Estimated by a model fitted to DFT

## monoclinic ZrO2, complex of Ba at a Zr site and an extra, interstitial Cu atom
ML-estimated HSE06 results
remark: shallow levels aren't counted
thermodynamic charge transition level (0/-1) from the valence band: 2.72 eV

## zinc-blende InP (F-43m), Ge on In's site next to Se on P's site
ML-HSE06 results
remark: shallow levels aren't counted
location of ε(+2/0) above the valence band edge: 1.28 eV

## 4H-SiC (P63mc), interstitial Be next to interstitial H
ML-HSE06 results
remark: shallow levels aren't counted
transition level above valence band (+1/-1): 2.85 eV

## low quartz (SiO2), nearest-neighbour configuration of one O atom in place of a host Si atom and the Sb_Si substitutional defect
ML-HSE06 results
remark: shallow levels aren't counted
0/-1 thermodynamic level (from VBM): 4.07 eV